Estimates, from a fitted model

# ML-estimated hardness [GPa]; ML-estimated maximum zone-centre phonon frequency [cm⁻¹]; ML-estimated bulk modulus [gigapascals]; ML-estimated rigidity modulus [GPa]
Al₂₃Rb₄: 3.3 370 49.9 27.5
Zr₃Ta₂Nb₃Zn₃Cr₃: 6.3 295 136 52
Cs₂I₄Pb: 0.37 103 9.3 5.3
Al₂C (space group No. 194): 9 696 140 95
Ce₂VSi₆: 6.9 449 109 72
Tb₄Nd₂Ta₂Re₂O₂₁: 7.4 864 150 64
Zr₂OGe: 6.8 458 159 72
BeF₁.₉₆Cl₀.₀₄: 3.1 984 19.1 21.1
Yb4YPb2: 1.5 153 43.2 23.9
Te₀.₈₉Sb₀.₁₁: 0.67 156 24.5 14.8
Y₂CoAl₄Ge₂: 4.1 359 92 48.8
CaPdB: 5.6 724 91 36.8